formula, space group, case, method, remark, result
Mg3Au12In, No. 123, -, ML-r²SCAN, -, plasma energy ħω_p 7.1 eV
Rh2Si on top of CdTe(001), -, -, ML-r²SCAN, -, interface energy E_int 1.1 J/m2
ZrAl6, P-3m1, -, ML-r²SCAN, -, predicted energy gap 0.0 eV
amorphous C46H19Si35 at 1.862 g/cm³, -, -, ML-r²SCAN, a learned potential made the glass, total dielectric constant (electronic + ionic) 7.3
La8CoRh2Au, No. 10, "cobalt–gold anti-site defect pair, charge: 0", ML-r²SCAN, -, ΔE for site exchange of a nearby atom pair 0.0 eV
a-Lu0.6Hf0.4O1.24N0.31/single-layer WSe2 interface, -, -, ML-r²SCAN with hybrid band edges, a learned potential made the glass; this method failed a lab check, electron tunneling barrier 2.2 eV
Sr2MnSbO6, I4/m, -, ML-HSE, -, predicted energy gap 2.1 eV
Y2ScAs2, No. 127, -, ML-r²SCAN+rVV10, -, predicted energy gap 0.0 eV
amorphous Ge31Sb44Te16Se9 (at.%), -, -, ML-r²SCAN+rVV10, a learned potential made the glass, Young's modulus of elasticity 34 GPa
BiSc3Te2, No. 71, -, "ML-r²SCAN+rVV10, quasi-harmonic to first order", -, mean linear thermal expansion coefficient at 300 K from r2SCAN 14 10⁻⁶/K
monoclinic As2Se3(010) covered by rhombohedral Ni3S2(01-12), -, -, ML-r²SCAN+rVV10 with HSE06 band edges, this method failed a lab check, Schottky barrier to the conduction band 1.0 eV
SnYCuTe3, No. 11, -, ML-r²SCAN+rVV10, -, me* 0.4 mₑ
BaPd2IrIn4, No. 166, -, ML-r²SCAN, -, predicted energy gap 0.0 eV
Lu2Nb6InHO20, P212121, -, ML-r²SCAN, -, effective mass of holes 11 mₑ
MgCd4O5, C2/m, Zr on Cd's site, ML-HSE, further charges may be stable, (+/0) level relative to the valence band maximum 1.7 eV
AuC12F23, P1, -, ML-r²SCAN, -, formation energy -1.3 eV atom⁻¹